Values estimated by a neural network for real and hypothetical materials

| crystal | symmetry | functional | remark | result |
|---|---|---|---|---|
| K₃NaO₄Sn | C2/m | ML-r²SCAN | - | static εr 8 |
| amorphous AlHoO₃ on a 4H-SiC substrate | - | ML-r2SCAN with hybrid band edges | a learned potential made the glass; this method failed a lab check; 4f levels left out | electron tunneling barrier 0.7 eV |
| FeO₈RbSi₃ feldspar(010) surface | P1̄ | ML-r2SCAN+U | - | ionisation energy 5.9 eV |
| tantalum yttrium oxide glass (Ta₀.₉₃Y₀.₀₇O₂.₄₃) | - | ML-r2SCAN+rVV10 | a learned potential made the glass | formation energy E_f -3.1 eV atom⁻¹ |
| R-3 La4Ti3O12(0001) on I4/mmm Bi2O2Se(103) | - | ML-r2SCAN+rVV10 | this method failed a lab check | W_sep 1.0 J m-2 |
| pyrite-type PdSb₂ | - | ML-r²SCAN | - | intrinsic resistivity at 300 K 32 micro-ohm cm |
| BMo₃ | I4̄m2 | ML-r²SCAN | - | plasma frequency ωp 3.5 eV |
| CuPr4Sn8 | Pmm2 | ML-r²SCAN | 4f levels left out | estimated band gap 0.0 eV |